Rough figures, taken from calculations and perturbed at random

[approximate HSE06] hexagonal BN, complex of substitutional N on the B sublattice and a H atom at an interstitial site (remark: the host may rearrange around N_B–H_i(-1)): CBM-referenced depth of ε(0/-1) = 1.71 eV
[approximate HSE06] silicon, Ge_Si-Zn_Si complex: binding energy (positive if they attract) (Ge_Si(0) + Zn_Si(+1) → Ge_Si–Zn_Si(+1)) = 0.42 eV
[approximate HSE06] wurtzite AlN, Zr occupying one Al site next to substitutional Si on the Al site: thermodynamic +1/0 level above the valence band = 4.54 eV
[approximate HSE06] alpha-quartz SiO2 (space group P3221), Zr_Si-K_i pair (remark: the host may rearrange around Zr_Si–K_i(-1); Zr_Si–K_i(-1) may not be converged): +1/-1 charge-state transition energy above the VBM = 6.59 eV
[approximate HSE06] alpha-Al2O3, C on Al's site next to Mg on Al's site: binding energy (attraction positive) for C_Al(+1) + Mg_Al(-1) → C_Al–Mg_Al(0) = 0.66 eV
[approximate HSE06] o-HfO2 (space group Pca21), N_O-Ti_Hf pair: -1/-2 thermodynamic level (from VBM) = 4.44 eV
[approximate HSE06] hexagonal La2O3 (space group P-3m1), Si on La's site next to a vacancy of La (remark: Si_La–v_La can rearrange into a lower defect): binding energy of the -2 complex = 0.59 eV
[approximate HSE06] wurtzite GaN (space group P63mc), nearest-neighbour pair of C at a site normally held by Ga and the Li_Ga substitutional defect: transition level above valence band (+1/0) = 0.45 eV
[approximate HSE06] MgO (space group Fm-3m), Al on Mg's site next to B on Mg's site (remark: Al_Mg–B_Mg(-1) has rearranged away from the named sites; Al_Mg–B_Mg can rearrange into a lower defect): ε(+1/-1) − E_V = 5.8 eV
[approximate HSE06] monoclinic ZrO2, first-neighbour pair formed by N occupying one O site and the O monovacancy: binding energy (positive if they attract) (N_O(-1) + v_O(0) → N_O–v_O(-1)) = 0.16 eV
[approximate HSE06] β-Si3N4, complex of O replacing a N atom and interstitial H: binding energy of the +2 complex = -0.33 eV
[approximate HSE06] bulk 2H-MoS2, extra, interstitial hydrogen atom beside nitrogen at a sulfur site: energy released by the reaction N_S(-1) + H_i(+1) → N_S–H_i(0) = 3.25 eV
[approximate HSE06] HfZrO4 (space group Pc), Sr at a Hf site beside a Sc_Hf substitution, an ordered alloy: fixed-charge binding energy for Sc_Hf(0) + Sr_Hf(0) → Sc_Hf–Sr_Hf(0) = 0.31 eV
[approximate HSE06] rutile SnO2, nearest-neighbour pair of a single H interstitial and an empty Sn lattice site (remark: v_Sn–H_i(+1) can rearrange into a lower defect; the host may rearrange around v_Sn–H_i(+1); the host may rearrange around v_Sn–H_i(0); v_Sn–H_i can rearrange into a lower defect): thermodynamic +1/0 level above the valence band = 1.81 eV
[approximate HSE] 4H-silicon carbide, vanadium atom occupying a Si lattice site paired with an Al atom occupying a Si lattice site: transition level above valence band (-1/-2) = 2.47 eV
[approximate HSE06] zinc-blende CdTe, interstitial In atoms in the +1 charge state: rate-limiting migration barrier (in all three dimensions) = 0.87 eV
[approximate HSE06] CaF2, Pt atom at an interstitial site [0], fluorite-type: rate-limiting migration barrier (in all three dimensions) = 0.61 eV
[approximate HSE06] crystalline InGaZnO4, with Ga and Zn ordered in rows, N_O substitution beside Mg substituting for Zn: energy released by the reaction Mg_Zn(0) + N_O(-1) → Mg_Zn–N_O(-1) = -0.55 eV
[approximate HSE06] zinc-blende InP, Mg occupying one In site as a nearest neighbour of one Cd atom in place of a host In atom: binding energy (attraction positive) for Cd_In(-1) + Mg_In(-1) + h⁺ → Cd_In–Mg_In(-1) = -0.12 eV
[approximate HSE06] bixbyite Sc2O3, 1NN complex of one N atom in place of a host O atom with an empty O lattice site (remark: at or just beyond a band edge in HSE06): -1/-2 level, VBM-referenced = 5.89 eV
[approximate HSE06] SiGe, ordered as zinc blende (the real alloy is random), As-on-Si substitution adjacent to a vacancy left by a missing Ge atom (remark: As_Si–v_Ge(0) can rearrange into a lower defect; As_Si–v_Ge(-1) can rearrange into a lower defect): transition level below conduction band (0/-1) = 0.89 eV
[approximate r2SCAN] AlAs (space group F-43m), interstitially diffusing C [0], zinc-blende, unpaired electrons: 2 (remark: The search reached its limit of time before it had tried every likely hop, so a lower path is likelier than usual; If the spin changes on the way, to 0 unpaired electrons, the barrier in r2SCAN could be as low as 0.93 eV; If the spin changes on the way, to 0 unpaired electrons, the barrier in HSE06 could be as low as 0.80 eV): migration barrier (in all three dimensions) = 1.28 eV
[approximate HSE06] HfSiO4 (space group I41/amd), vacancy on the Hf sublattice as a nearest neighbour of one H atom in an interstitial position (remark: v_Hf–H_i(-5) may not be converged; v_Hf(-4) may not be converged): complex binding energy for total charge -5 = -0.8 eV
[approximate HSE06] C (space group Fd-3m), B_C substitutional defect next to one S atom in place of a host C atom: binding energy of the complex formed via B_C(-1) + S_C(+2) → B_C–S_C(+1) = 3.56 eV